Predictions of a model fitted to DFT for real and hypothetical materials (not simulated directly)

formula & method & electron barrier [eV] \\
\hline
Ta(110) on Nb2O5(110) (B-type pentoxide structure) & ML-r2SCAN+rVV10 with HSE06 band edges & 0.22 \\
Mo(110) on SrF2(111) (fluorite structure) & ML-r2SCAN+rVV10 with HSE06 band edges & 2.86 \\
Sb(0001) in contact with ThO$_{2}$(110) & ML-r2SCAN+rVV10 with HSE06 band edges & 4.56 \\
Sb(0001) on WO3(001) (monoclinic tungsten trioxide structure) & ML-r2SCAN+rVV10 with HSE06 band edges & 0.36 \\
Cu(111) in contact with LaOCl(001) & ML-r2SCAN+rVV10 with HSE06 band edges & 1.83 \\
TiN(001) in contact with LaGaO$_{3}$(120) & ML-r2SCAN+rVV10 with HSE06 band edges & 1.42 \\
Pb(001) in contact with La$_{2}$SiO$_{5}$($\bar{1}$01) & ML-r2SCAN+rVV10 with HSE06 band edges & 2.84 \\
Ba(110) on K-ended KMgF3(001) (cubic perovskite structure) & ML-r2SCAN+rVV10 with HSE06 band edges & 1.89 \\
CuPd(110) on Y2O3(110) (bixbyite structure) & ML-r2SCAN+rVV10 with HSE06 band edges & 2.82 \\
Ga(010) on Mg-ended KMgF3(001) (cubic perovskite structure) & ML-r2SCAN+rVV10 with HSE06 band edges & 5.21 \\
La(001) in contact with Ta$_{2}$O$_{5}$(100) & ML-r2SCAN+rVV10 with HSE06 band edges & 0.53 \\
Co(0001) in contact with Ca-terminated CaTiO$_{3}$(010) & ML-r2SCAN+rVV10 with HSE06 band edges & 0.88 \\
Au(001) in contact with YTaO$_{4}$($\bar{1}$11) & ML-r2SCAN+rVV10 with HSE06 band edges & 2.30 \\
Zn(0001) in contact with polar orthorhombic hafnia-structured HfO$_{2}$(110) & ML-r2SCAN+rVV10 with HSE06 band edges & 2.44 \\
Ni(111) in contact with LiCl(001) & ML-r2SCAN+rVV10 with HSE06 band edges & 3.82 \\
CuPd(110) on MgTiO3(10−14) (ilmenite structure) & ML-r2SCAN+rVV10 with HSE06 band edges & 1.49 \\
W(110) on ZnO(10−10) (wurtzite structure) & ML-r2SCAN+rVV10 with HSE06 band edges & -0.18 \\
Ca(111) in contact with β-gallia-structured Ga$_{2}$O$_{3}$(010) & ML-r2SCAN+rVV10 with HSE06 band edges & 0.32 \\
Ta(110) in contact with Ta$_{2}$O$_{5}$(111) & ML-r2SCAN+rVV10 with HSE06 band edges & 0.65 \\
Mg(0001) in contact with BaO(001) & ML-r2SCAN+rVV10 with HSE06 band edges & 0.64 \\
Cr(110) in contact with NaCl(001) & ML-r2SCAN+rVV10 with HSE06 band edges & 1.93 \\
Au(001) on Al2SiO5(101) (andalusite structure) & ML-r2SCAN+rVV10 with HSE06 band edges & 3.36 \\
CuAu(101) on MgTiO3(0001) (ilmenite structure) & ML-r2SCAN+rVV10 with HSE06 band edges & 2.48 \\
Sb(0001) in contact with TeO$_{2}$(100) & ML-r2SCAN+rVV10 with HSE06 band edges & 1.94 \\
NiAl(110) in contact with Li$_{2}$O(111) & ML-r2SCAN+rVV10 with HSE06 band edges & 5.34 \\
CuZn(110) in contact with WO$_{3}$(001) & ML-r2SCAN+rVV10 with HSE06 band edges & 0.22 \\
Bi(0001) on ZnGa2O4(001) (spinel structure) & ML-r2SCAN+rVV10 with HSE06 band edges & 1.04 \\
Pd(001) in contact with ZnF$_{2}$(100) & ML-r2SCAN+rVV10 with HSE06 band edges & 1.88 \\
Cu(001) in contact with Li$_{3}$PO$_{4}$(010) & ML-r2SCAN+rVV10 with HSE06 band edges & 4.13 \\
Al3Sc(111) on NaCl(001) (rock salt structure) & ML-r2SCAN+rVV10 with HSE06 band edges & 2.80 \\
Cd(0001) in contact with LiNbO$_{3}$(11$\bar{2}$0) & ML-r2SCAN+rVV10 with HSE06 band edges & 0.53 \\
Au(111) in contact with KBr(110) & ML-r2SCAN+rVV10 with HSE06 band edges & 3.06 \\